Estimates for ideal, clean interfaces

formula, functional, remark, interfacial work of separation [J/m²]
R-3m PtCoO2(0001) on R-3 BiI3(0001), ML-r2SCAN+rVV10, this method failed a lab check: work of separation, 1.7
orthorhombic SrNbO3(010) deposited on L12 NbIr3(100), ML-r2SCAN+rVV10, -, 4.1
bcc Li(110) deposited on cubic FeNi3(110), ML-r2SCAN+rVV10, -, 2.5
AlB2-type YSi2(10-11) deposited on cubic VH2(110), ML-r2SCAN+rVV10, -, 1.9
TiSi2(010) (Cmcm) deposited on tetragonal Nb4N5(001), ML-r2SCAN+rVV10, -, 2.8
Im-3m Fe(100) on Pm-3m CsHgF3(100), ML-r2SCAN+rVV10, this method failed a lab check: work of separation, 2.5
orthorhombic IrSi(010) deposited on rhombohedral MgPSe3(0001), ML-r2SCAN+rVV10, this method failed a lab check: work of separation, 1.1
hexagonal Hf(10-11) deposited on delafossite PtCoO2(01-12), ML-r2SCAN+rVV10, -, 4.7
interface between Pt(111) and ScN(001) (rock salt structure), ML-r2SCAN+rVV10, this method failed its lab check, 2.2
rhombohedral ScAlCO(01-12) deposited on cubic Tl2PtCl6(110), ML-r2SCAN+rVV10, -, 1
hexagonal MnBi(10-10) deposited on orthorhombic PtGe2(101), ML-r2SCAN+rVV10, -, 1.5
tetragonal FeNi(101) deposited on rhombohedral PdCoO2(01-15), ML-r2SCAN+rVV10, -, 3.2